Machine-learning estimates, not calculations

| Formula | Method | Remark | Result |
|---|---|---|---|
| orthorhombic NiSi(001)/CsCl-type PrMg(100) | surrogate r2SCAN+rVV10 | - | ideal work of separation (W_sep) 3.02 J/m² |
| tetragonal NbPd3(001)/cubic GaP(100) | surrogate r2SCAN+rVV10 | this method failed a lab check: work of separation | ideal work of separation (W_sep) 3.51 J/m² |
| P4/nmm HfSiS(001) on I4/mmm WSi2(001) | surrogate r2SCAN+rVV10 | - | ideal work of separation (W_sep) 0.93 J/m² |
| Pa-3 PdAs2(110) on Fm-3m Pt(110) | surrogate r2SCAN+rVV10 | - | ideal work of separation (W_sep) 3.2 J/m² |
| cubic YIr2(110)/cubic BN(110) | surrogate r2SCAN+rVV10 | this method failed a lab check: work of separation | ideal work of separation (W_sep) 2.22 J/m² |
| hexagonal YCu5(10-10)/tetragonal NbAs(103) | surrogate r2SCAN+rVV10 | - | ideal work of separation (W_sep) 2.46 J/m² |
| tetragonal NbTe4(100)/cubic TiC(100) | surrogate r2SCAN+rVV10 | - | ideal work of separation (W_sep) 0.65 J/m² |
| Cu3Au(111)/InTaO4(010) | surrogate r2SCAN+rVV10 | this method failed a lab check: a work of adhesion's change between two substrates | separation work 1.37 J/m² |